Estimates for ideal, clean interfaces

We ran estimated r2SCAN+rVV10 on PtCoO2(11-20) with an ErSb(100) overlayer and found that its W_sep is 2.4 J/m2.
We ran estimated r2SCAN+rVV10 on Ga2Se3(010) with a Cu(111) overlayer (remark: this method failed a lab check: work of separation) and found that its W_sep is 1.3 J/m2.
When TaSb2(001) with a Pd4Se(001) overlayer is calculated with estimated r2SCAN+rVV10, the W_sep is 4 J/m2.
We ran estimated r2SCAN+rVV10 on Sr2Ge(100) with a SrSe(100) overlayer and found that its W_sep is 0.7 J/m2.
We ran estimated r2SCAN+rVV10 on P6/mmm MgB2(10-10) on Im-3m Li(110) and found that its W_sep is 3 J/m2.
When Pnma BeAl2O4(010) on Fm-3m CaTe(100) is calculated with estimated r2SCAN+rVV10, the W_sep is 1 J/m2.
When Al3Sc(111) on Ta2Si(101) (CuAl2 structure) is calculated with estimated r2SCAN+rVV10 (remark: this method has passed no lab check, and failed one on pairs that react), the W_sep is 3.2 J/m2.
We ran estimated r2SCAN+rVV10 on Fd-3m LiGa(110) on P4/mmm Ba2Nb5O9(001) and found that its W_sep is 1.3 J/m2.
We ran estimated r2SCAN+rVV10 on I-4 Zr3Te(101) on I41/amd ScPO4(100) (remark: this method failed a lab check: work of separation) and found that its W_sep is 1.2 J/m2.
We ran estimated r2SCAN+rVV10 on Zr3Al3C5(0001) with a RuAl(100) overlayer and found that its W_sep is 4.9 J/m2.
When LaRh(111) with a tetragonal MoO2(100) overlayer is calculated with estimated r2SCAN+rVV10, the W_sep is 1.9 J/m2.
We ran estimated r2SCAN+rVV10 on hexagonal BN(0001) with a LiPd(0001) overlayer (remark: this method failed a lab check: work of separation) and found that its W_sep is 0.6 J/m2.
When AgCl(110) with an Au2O3(010) overlayer is calculated with estimated r2SCAN+rVV10, the W_sep is 1.6 J/m2.
We ran estimated r2SCAN+rVV10 on Nb5B6(010) with a Ni3C(10-14) overlayer and found that its W_sep is 5.1 J/m2.
We ran estimated r2SCAN+rVV10 on InSb(111)B with a Ga4GeO8(20-1) overlayer and found that its W_sep is 0.7 J/m2.
When AgScO2(0001) with a Cs2S(101) overlayer is calculated with estimated r2SCAN+rVV10, the W_sep is 1.5 J/m2.